Values estimated by a neural network for possibly hypothetical materials (not simulated directly)

compound  symmetry  case  method  remark  result
CaBeO2  Pna21  interstitial O, in the growth that favours it most  ML-r2SCAN with HSE06 band edges  further charges may be stable  defect formation energy ΔHD,q (q = 0, EF = EV) 2.15 eV
CeSrK₂F₈  I-4m2, No. 119  -  ML-HSE06  -  predicted smallest direct gap including spin–orbit coupling (SOC) 4.63 eV